Estimates, from a fitted model

# ML-estimated specific resistance [μΩ cm]; ML-estimated enthalpy of formation [eV atom⁻¹]; ML-estimated hardness [GPa]; ML-estimated atomic volume [Å³ per atom]; ML-estimated Debye temperature [K]
scandium germanide Sc5Ge4 | 133, -0.94, 5.7, 19.6, 385
LaFe4Pt12 | 57, -0.38, 4.40, 15.6, 268
vanadium telluride VTe4 | 139, -0.23, 1.46, 28, 156
B0.2014WC0.8056 | 31.7, -0.20, 26.2, 10.5, 564
sodium lithium aluminum silicide Na0.98Li0.02AlSi | 1712, -0.20, 2.44, 21, 376
RuSe | 153, -0.29, 4.00, 16.7, 305
Pr-Sn compound PrSn | 69, -0.89, 2.35, 30, 234
Cd3Ni20B6 (Fm-3m) | 25.4, -0.23, 8.5, 10.5, 401